Q: What does ML-r²SCAN+rVV10 give for Ba2NF (01-12) [R-3m]/NaYS2 (0001) [R-3m] (remark: this method failed a lab check)?
A: The work of separation is 0.81 J/m^2.

Task: estimate the ML-r²SCAN+rVV10 result for Pnma Co2Si(101) on I4/mcm Ir3Si(101) (remark: this method failed a lab check).
Answer: work of separation 5.15 J/m^2

Q: What does ML-r²SCAN+rVV10 give for HoMg (100) [Pm-3m]/TiC (100) [Fm-3m] (remark: this method failed a lab check)?
A: The work of separation is 2.61 J/m^2.

Task: estimate the ML-r²SCAN+rVV10 result for CaWO4 (001) [I4_1/a]/LaAlO3 (100) [Pm-3m], lattice match 3 (remark: this method failed a lab check).
Answer: work of separation 1.57 J/m^2

Task: estimate the ML-r²SCAN+rVV10 result for Fm-3m Pt(111) on Cc Cu2GeSe3(010) (remark: this method failed a lab check).
Answer: work of separation 2.11 J/m^2

Q: What does ML-r²SCAN+rVV10 give for R-3m NaYS2(10-14) on R-3m GeSb2Te4(0001) (remark: this method failed a lab check)?
A: The work of separation is 0.33 J/m^2.

Task: estimate the ML-r²SCAN+rVV10 result for Cu2CdSiSe4 (110) [Pmn2_1]/Al2O3 (01-12) [R-3c] (remark: this method failed a lab check).
Answer: work of separation 0.48 J/m^2

Q: What does ML-r²SCAN+rVV10 give for Ba5Sb4 (100) [Cmce]/CdZnTe2 (100) [P-4m2] [zincblende (110)] (remark: this method failed a lab check)?
A: The work of separation is 0.87 J/m^2.

Task: estimate the ML-r²SCAN+rVV10 result for Sn (101) [I4_1/amd]/Ti2AlC (0001) [P6_3/mmc] (remark: this method failed a lab check).
Answer: work of separation 3.35 J/m^2

Task: estimate the ML-r²SCAN+rVV10 result for GeS (100) [Pnma]/TiN (100) [Fm-3m] (remark: this method failed a lab check).
Answer: work of separation 0.75 J/m^2

Task: estimate the ML-r²SCAN+rVV10 result for LaAlO3 (01-12) [R-3c]/CuGaS2 (110) [I-42d] (remark: this method failed a lab check).
Answer: work of separation 1.47 J/m^2

Q: What does ML-r²SCAN+rVV10 give for ScPtSb (110) [F-43m]/Ca4Sb2O (001) [I4/mmm], lattice match 2 (remark: this method failed a lab check)?
A: The work of separation is 1.05 J/m^2.